Estimated by a model fitted to DFT

Zr$_{5}$Ge$_{3}$(0001) [P6$_{3}$/mcm]/SrZn$_{2}$P$_{2}$(0001) [P-3m1] junction
functional: ML-predicted r²SCAN+rVV10
remark: this method failed a lab check: work of separation
work of separation (WoS): 2.2 J/m²

Hf(0001) on ZrC(001) (rock salt structure)
functional: ML-predicted r²SCAN+rVV10
remark: this method has passed no lab check, and failed one on pairs that react
interfacial cleavage energy: 3.2 J/m²

I4/mmm La2BiO2(101) on Ama2 Sr2SnS4(010)
functional: ML-predicted r²SCAN+rVV10
remark: this method failed a lab check: work of separation
work of separation (WoS): 1.1 J/m²

Ti$_{5}$Si$_{4}$(001) [P4$_{1}$2$_{1}$2]/Mo$_{3}$Ga(110) [Pm-3n] junction
functional: ML-predicted r²SCAN+rVV10
work of separation (WoS): 4.7 J/m²